{"formula": "orthorhombic GeP2N4(100)", "sg": "Pna2_1", "case": "from the bulk band edges", "xc": "ML-r²SCAN+rVV10", "ionization potential [eV]": 6.3}
{"formula": "orthorhombic Ca4Mg5Zn6O15(100)", "sg": "Cmc2_1", "case": "from the bulk band edges", "xc": "ML-HSE", "ionization potential [eV]": 6.0}
{"formula": "monoclinic K2SnSe2(010)", "sg": "P2_1/c", "case": "from the bulk band edges", "xc": "ML-r²SCAN", "ionization potential [eV]": 3.7}
{"formula": "tetragonal Ba2SrCu2HgO6(110)", "sg": "P4/mmm", "case": "from the bulk band edges", "xc": "ML-HSE", "ionization potential [eV]": 5.0}
{"formula": "monoclinic C8H10SrN2O7(310)", "sg": "C2/c", "case": "from the bulk band edges", "xc": "ML-r²SCAN+rVV10", "ionization potential [eV]": 6.4}
{"formula": "RbNaBr2", "sg": "Cmcm", "case": "(112) surface, from the bulk band edges", "xc": "ML-HSE", "ionization potential [eV]": 6.6}
{"formula": "Ga4Se3", "sg": "P4mm", "case": "(100) surface, from the bulk band edges", "xc": "ML-r²SCAN+rVV10", "ionization potential [eV]": 4.8}
{"formula": "monoclinic C16H9N3O2(22-1)", "sg": "Cc", "case": "from the bulk band edges", "xc": "ML-HSE", "ionization potential [eV]": 6.0}